Crystal	Method	Remark	Result
non-crystalline tantalum silicon aluminum oxynitride (Ta0.45Si0.42Al0.13O1.339N0.547)	ML-r2SCAN	a learned potential made the glass	predicted gap with tail states 2.55 eV
amorphous Si8Sb16Se76	ML-r2SCAN+D3	a learned potential made the glass	predicted gap without tail states 1.34 eV
non-crystalline Al0.42Si0.31La0.27Ox	ML-HSE06	a learned potential made the glass	predicted gap with tail states 5.57 eV
non-crystalline silicon lanthanum magnesium oxynitride (Si0.67La0.23Mg0.1O1.654N0.087)	ML-r2SCAN	a learned potential made the glass	predicted gap with tail states 3.97 eV
non-crystalline Te0.31Ge0.29Sb0.2As0.15Se0.05	ML-r2SCAN+D3	a learned potential made the glass	predicted gap without tail states 1.01 eV
non-crystalline Te0.37Ge0.35Sb0.28	ML-r2SCAN+D3	a learned potential made the glass	predicted gap without tail states 0.94 eV
amorphous Se53Al47 oxynitride with 18% N	ML-HSE06	a learned potential made the glass	predicted gap with tail states 3.74 eV
non-crystalline Te0.48Se0.26Ge0.16As0.1	ML-HSE06	a learned potential made the glass	predicted gap without tail states 1.57 eV
amorphous Mg50Y39As11 oxide	ML-HSE06	a learned potential made the glass	predicted gap with tail states 4.63 eV
non-crystalline Y0.55Si0.45Ox	ML-r2SCAN	a learned potential made the glass	predicted gap with tail states 4.59 eV
non-crystalline lanthanum silicon yttrium oxynitride (La0.48Si0.38Y0.14O0.845N0.563)	ML-r2SCAN	a learned potential made the glass	predicted gap with tail states 2.91 eV
non-crystalline tellurium yttrium oxynitride (Te0.89Y0.11O1.694N0.168)	ML-HSE06	a learned potential made the glass	predicted gap with tail states 3.20 eV
non-crystalline Al0.52La0.25Si0.23Ox	ML-HSE06	a learned potential made the glass	predicted gap with tail states 5.50 eV
non-crystalline Si0.85La0.15Ox	ML-HSE06	a learned potential made the glass	predicted gap with tail states 5.90 eV
non-crystalline Mg0.35Y0.28Sr0.26Si0.11Ox	ML-r2SCAN	a learned potential made the glass	predicted gap with tail states 3.75 eV
non-crystalline silicon lanthanum oxynitride (Si0.86La0.14O1.241N0.459)	ML-HSE06	a learned potential made the glass	predicted gap with tail states 4.57 eV
non-crystalline S0.55Sb0.21Te0.16Si0.08	ML-r2SCAN+D3	a learned potential made the glass	predicted gap without tail states 1.45 eV
non-crystalline Si0.92Sc0.08Ox	ML-r2SCAN	a learned potential made the glass	predicted gap with tail states 4.93 eV
non-crystalline S0.53Ge0.27As0.2	ML-r2SCAN+D3	a learned potential made the glass	predicted gap without tail states 1.93 eV
non-crystalline Sr0.45Ta0.27Si0.28Ox	ML-r2SCAN	a learned potential made the glass	predicted gap with tail states 4.11 eV
non-crystalline S0.45As0.31Se0.24	ML-HSE06	a learned potential made the glass	predicted gap without tail states 2.52 eV
non-crystalline Te0.33Ge0.23Si0.22Se0.22	ML-r2SCAN+D3	a learned potential made the glass	predicted gap without tail states 1.35 eV
non-crystalline Se0.45As0.31S0.14Ga0.1	ML-r2SCAN+D3	a learned potential made the glass	predicted gap without tail states 1.65 eV
non-crystalline Si0.49Al0.34Sc0.17Ox	ML-HSE06	a learned potential made the glass	predicted gap with tail states 5.62 eV